Estimates for ideal, clean interfaces

ML-predicted r2SCAN+rVV10 predicts that I41/amd Sn(101) on Cmcm TaB(010) has a work of separation of 3.38 J/m².
ML-predicted r2SCAN+rVV10 gives Pnnm PtGe2(110) on I-42m Cu2CdSnTe4(001) (remark: this method failed a lab check: work of separation) a work of separation of 0.77 J/m².
ML-predicted r2SCAN+rVV10 gives Ag(001) on VSi2(0001) (C40 structure) (remark: this method has passed no lab check, and failed one on pairs that react) a work of separation of 2.13 J/m².
ML-predicted r2SCAN+rVV10 gives rhombohedral RbHoO2 (10-11)/rhombohedral KNdTe2 (10-14) a work of separation of 0.63 J/m².
ML-predicted r2SCAN+rVV10 gives MgCu2-type HfMo2 (100)/antifluorite diiridium phosphide (110) a work of separation of 5.13 J/m².
ML-predicted r2SCAN+rVV10 predicts that orthorhombic nickel monosilicide (001)/orthorhombic Pt3Ge2 (100) has a work of separation of 3.27 J/m².
ML-predicted r2SCAN+rVV10 gives cubic strontium telluride (100)/orthorhombic silver metasilicate (001) a work of separation of 1.15 J/m².
ML-predicted r2SCAN+rVV10 predicts that cubic TmAu (111)/cubic beryllium sulfide (110) (remark: this method failed a lab check: work of separation) has a work of separation of 1.16 J/m².